AgGaTe2(101)/RbTbSe2(10-14) heterointerface by ML-r2SCAN+rVV10 with HSE06 band edges (remark: 4f levels left out) => valence band discontinuity ΔE_v (positive if higher in the film) 0.59 eV
melt-quenched amorphous 58.7SiO2-32.6MgO-4.3Al2O3-4.3La2O3 (mol%) by ML-HSE (remark: a learned potential made the glass) => estimated energy gap including band tails 5.56 eV